Estimated by a model fitted to DFT

With surrogate r2SCAN+rVV10, we obtain for AuSn(0001) with a nickel antimonide (10-11) overlayer a work of separation of 2.07 J/m².
With surrogate r2SCAN+rVV10, we obtain for barium metasilicate (001) with an iridium oxide (101) overlayer (remark: this method failed a lab check: work of separation) a work of separation of 1.26 J/m².
With surrogate r2SCAN+rVV10, we obtain for P6/mmm NdGa2(10-12) on Fm-3m TaN(100) a work of separation of 1.86 J/m².
With surrogate r2SCAN+rVV10, we obtain for Fm-3m HfN(100) on Pnma LaBO3(101) (remark: this method failed a lab check: work of separation) a work of separation of 1.24 J/m².